Estimated by a model fitted to DFT

When the nearest-neighbour pair of Ti substituting for Hf and substitutional Cu on the Hf site in polar orthorhombic HfO2 is calculated with estimated HSE06 (remark: shallow levels aren't counted), the transition level for +1/0 relative to the VBM is 0.69 eV.
When P on Al's site next to interstitial Fe in α-Al2O3 is calculated with ML-predicted HSE06 (remark: shallow levels aren't counted), the location of ε(+2/+1) above the valence band edge is 4.26 eV.